Approximate values from a learned model (not calculations)

R-3m NaLuS₂ (10-14)/P6₃/mmc YCuO₂ (10-10) interface / ML-r2SCAN+rVV10 with HSE06 band edges / VBO (NaLuS₂ relative to YCuO₂) 0.3 eV